Neural-network predictions

When a V(N) center in MgPNS2 in No. 33 is calculated with ML-HSE06 (remark: further charges may be stable), the transition level ε(0/−) measured from the VBM is 2.48 eV.
When a H(i) center in ordered Cs0.5K0.5LiSe in No. 99 is calculated with ML-HSE06 (remark: further charges may be stable), the transition level ε(0/−) measured from the VBM is 1.96 eV.
We ran ML-r2SCAN with HSE06 band edges on a Cl(O) center in norsethite BaMg(CO3)2 in No. 167 (remark: further charges may be stable) and found that its transition level ε(0/−) measured from the VBM is 3.65 eV.
When a Zn(i) center in Cd2ZnTe3 in No. 36 is calculated with ML-HSE06 (remark: further charges may be stable), the transition level ε(0/−) measured from the VBM is 1.83 eV.
When a N(Te) center in ZnTe is calculated with ML-r2SCAN+rVV10 with HSE06 band edges (remark: further charges may be stable), the transition level ε(0/−) measured from the VBM is 0.07 eV.
When a K(Ba) center in 9R-BaSiO3 is calculated with ML-DD-RSH-CAM (remark: further charges may be stable), the transition level ε(0/−) measured from the VBM is 1.39 eV.
We ran ML-DD-RSH-CAM on a N(S) center in Cs2AgNbS4 in No. 70 (remark: further charges may be stable) and found that its transition level ε(0/−) measured from the VBM is 1.80 eV.
We ran ML-r2SCAN with HSE06 band edges on C on O's site in YSb3O9 in C2/m (remark: further charges may be stable) and found that its transition level ε(0/−) measured from the VBM is 3.00 eV.
We ran ML-r2SCAN with HSE06 band edges on an As(S) center in Ba3Mg3S2O12 in No. 15 (remark: further charges may be stable) and found that its transition level ε(0/−) measured from the VBM is 1.58 eV.
When a Ni(Sn) center in ordered CaSn0.5Ge0.5SbP in No. 82 is calculated with ML-r2SCAN with HSE06 band edges (remark: further charges may be stable), the transition level ε(0/−) measured from the VBM is 0.21 eV.
We ran ML-DD-RSH-CAM on a V(O) center in BaZr4(PO4)6 in No. 148 (remark: further charges may be stable) and found that its transition level ε(0/−) measured from the VBM is 7.60 eV.
When a Zn(Cu) center in Cu3VSe4 in No. 215 is calculated with ML-r2SCAN with HSE06 band edges (remark: further charges may be stable), the transition level ε(0/−) measured from the VBM is 1.15 eV.
We ran ML-r2SCAN with HSE06 band edges on a Na(K) center in KHF2 in No. 140 (remark: further charges may be stable) and found that its transition level ε(0/−) measured from the VBM is 8.72 eV.
We ran ML-HSE06 on a V(S) center in NaAg3Hg2Ge2S8 in No. 81 (remark: further charges may be stable) and found that its transition level ε(0/−) measured from the VBM is 1.54 eV.
When a Cd(As) center in CdAs2O4 in No. 14 is calculated with ML-HSE06 (remark: further charges may be stable), the transition level ε(0/−) measured from the VBM is 1.33 eV.
We ran ML-DD-RSH-CAM on a Ga(Sn) center in SnSe2 in No. 164 (remark: further charges may be stable) and found that its transition level ε(0/−) measured from the VBM is 0.60 eV.
We ran ML-HSE06 on Cr on Ga's site in Ca3Ga2P4 in C2/c (remark: further charges may be stable) and found that its transition level ε(0/−) measured from the VBM is 0.49 eV.
We ran ML-HSE06 on a H(i) center in ScInO3 in No. 185 (remark: further charges may be stable) and found that its transition level ε(0/−) measured from the VBM is 3.61 eV.
When a Ca(Er) center in CsErCdSe3 in No. 159 is calculated with ML-DD-RSH-CAM (remark: further charges may be stable; 4f levels left out), the transition level ε(0/−) measured from the VBM is 0.54 eV.
When interstitial Nb in Ba2NbN3 in C2/c is calculated with ML-r2SCAN with HSE06 band edges (remark: further charges may be stable), the transition level ε(0/−) measured from the VBM is 2.55 eV.
When a V(Se) center in Pr2TeSe2 in No. 62 is calculated with ML-r2SCAN+rVV10 with HSE06 band edges (remark: further charges may be stable; 4f levels left out), the transition level ε(0/−) measured from the VBM is 1.14 eV.
We ran ML-r2SCAN with HSE06 band edges on a Se(O) center in PbCO3 in No. 62 (remark: further charges may be stable) and found that its transition level ε(0/−) measured from the VBM is 3.83 eV.
We ran ML-r2SCAN with HSE06 band edges on Se on Ga's site in AgGaSe2 in I-42d (remark: further charges may be stable) and found that its transition level ε(0/−) measured from the VBM is 0.81 eV.
When a V(P) center in ThAg2P2 in No. 164 is calculated with ML-HSE06 (remark: further charges may be stable), the transition level ε(0/−) measured from the VBM is 1.13 eV.